Machine-learning estimates, not calculations

Compound; Method; Remark; Result
Cmcm ScGe2(021) on Fm-3m Pt(100); surrogate r2SCAN+rVV10; -; work of separation per unit area 4.08 J m⁻²
SrSn₂As₂ (0001)/strontium oxide (100); surrogate r2SCAN+rVV10; this method failed a lab check: work of separation; work of separation per unit area 0.41 J m⁻²
Ti₃Se₄ (101̄0)/titanium monosilicide (001); surrogate r2SCAN+rVV10; -; work of separation per unit area 1.69 J m⁻²
nickel (001) bonded to titanium dioxide (100) (rutile type); surrogate r2SCAN+rVV10; this method failed a lab check: a work of adhesion's change between two substrates; interface separation energy 1.46 J m⁻²